Q: What does ML-DFT-r2SCAN give for monoclinic Au$_3$KO$_4$(10$\bar{1}$) surface in No. 12?
A: The ionization energy is 4.9 eV.

Task: estimate the ML-DFT-r2SCAN result for monoclinic Ta$_3$ScN$_6$(021) surface in No. 8.
Answer: ionization energy 5.7 eV